Calculated results with some random noise added

crystal & case & method & remark & binding energy (energy cost of separating the pair) for (S(C)-V(Si))⁰ from S(C)²⁺ + V(Si)²⁻ [eV] \\
\hline
4H-SiC & sulfur–vacancy defect pair (SC–VSi) & approximate HSE06 hybrid DFT & S_C–v_Si can rearrange into a lower defect; v_Si can rearrange into a lower defect & 4.54 \\